Estimated by a model fitted to DFT

- MoSi2(001) [I4/mmm]/SnF3(100) [Fm-3m] interface: ML-r2SCAN+rVV10 (remark: this method failed a lab check: work of separation) work of separation 1 J/m²
- TiN(100) [Fm-3m]/AlP(100) [F-43m] interface: ML-r2SCAN+rVV10 (remark: this method failed a lab check: work of separation) work of separation 1.25 J/m²
- ZrS(001) [P4/nmm]/Nb5B6(010) [Cmmm] interface: ML-r2SCAN+rVV10 work of separation 2.57 J/m²
- Na(100) [Im-3m]/Cu2CdGeSe4(001) [I-42m] interface: ML-r2SCAN+rVV10 (remark: this method failed a lab check: work of separation) work of separation 1.82 J/m²